Machine-learned estimates follow: all values approximate what the named method would give, and none is a calculation or measurement. Some random noise has been added.

ML-HSE06 predicts the binding energy E_b (energy cost of separating the pair) for neutral pair from neutral constituents for the tin–lithium complex (Sn_{Ge}–Li_{Ge}) in diamond-cubic Ge to be 0.7 eV.
Going by ML-r2SCAN+rVV10, the relaxed work of separation (cost per unit area of detaching the film, with the impurity on the more favourable face) for Al$_3$Sc(111) bonded to Ta$_2$C(01$\bar{1}$1) (anti-CdI2 type) with 2.3 atoms of Al per square nanometre in between (remark: this method has passed no lab check, and failed one on pairs that react) should be about 2.65 J/m^2.
With exchange and correlation described by ML-HSE06, the binding energy (positive if they attract) (between neutral defects) for a vacancy of O next to Ba on Zr's site in ZrSiO4 (I41/amd) is about 7.4 eV.
In ML-r2SCAN+rVV10, the impurity-modified work of separation associated with the W(110)-on-Ta-terminated TaN(0001) (tungsten carbide structure) interface carrying 2.1 atoms of O per square nanometre (remark: this method has passed no lab check, and failed one on pairs that react) is 5.6 J/m^2.
The ML-HSE06 number for the capture energy (drop in energy on adding one neutral interstitial to the neutral cluster) of Ge containing the Pt interstitial attached to the vacancy-centred PV cluster is 3.59 eV.
Turning to Mg substituting for Si at an interface site in the PtGe$_2$/Si(001) stack (remark: an idealized interface), the ML-r²SCAN minimum segregation energy (interface minus semiconductor interior, at the most favourable site) amounts to about -3.34 eV.
For a system consisting of W at an interstitial site at the interface that Ge(001) forms with amorphous PrYO$_3$ (remark: an idealized interface; a learned potential made the glass), the ML-r²SCAN interfacial segregation energy (energy at the preferred interface site, taking the semiconductor interior as zero) is -3.6 eV.
Question: For a pair made of silicon-site platinum and zirconium-site beryllium in ZrSiO4 (I4_1/amd), what is the binding energy (energy released on pairing) for neutral defects in ML-HSE06? Answer: about 2.0 eV.
Going by ML-HSE06, the binding energy E_b (neutral pair from neutral constituents, positive means attraction) for a gold–tungsten defect pair (Au_i–W_i) in baddeleyite (zirconium dioxide) should be 3.61 eV.
Turning to one B atom in place of a host Si atom at the interface that SiGe(110) forms with YTe (relaxed from COD 9008769) (remark: an idealized interface), the ML-r²SCAN bulk-to-interface segregation energy amounts to about -0.51 eV.
We report the ML-r2SCAN+rVV10 impurity-modified work of separation for an interface holding a sheet density of 1.2e15 Zr atoms per cm² between Au(111) and Nb$_2$O$_5$(111) (B-type pentoxide type) (remark: this method failed a lab check: a work of adhesion's change between two substrates) as 3.0 J/m^2.
The value we adopt for the ML-HSE06 binding energy (positive if they attract) (between neutral defects) of Bi on Si's site next to N on Si's site in diamond cubic Si (Fd-3m) is 2.0 eV.
Applied to the Mo–vacancy pair (VSi–MoSi) in elemental silicon, ML-HSE06 gives the E_bind (energy released on pairing) for neutral pair from neutral constituents as 2.7 eV.
Property: complex binding energy (neutral pair from neutral constituents, energy cost of separating the pair); system: the F–Pd complex (F<sub>i</sub>–Pd<sub>Si</sub>) in elemental silicon-I; ML-HSE06 value: 1.4 eV.
What does ML-r²SCAN give for the work of separation after relaxation of Bi(0001) on Pd$_2$Si(0001) (Fe2P type) with F at a coverage of 0.89 ML between them (remark: not checked against measurements)? 0.50 J/m^2.
The ML-r²SCAN value of the segregation energy per dopant atom for Cr at an interstitial site at the plane of contact between In and SiGe(001) (remark: an idealized interface) is -0.73 eV.
Our ML-r2SCAN+rVV10 estimate of the relaxed interfacial work of separation for RuAl(110) deposited over 3.4 atoms/nm² of C on Mo$_2$C(111) (ζ-Fe2N type) (remark: this method has passed no lab check, and failed one on pairs that react) is 3.6 J/m^2.
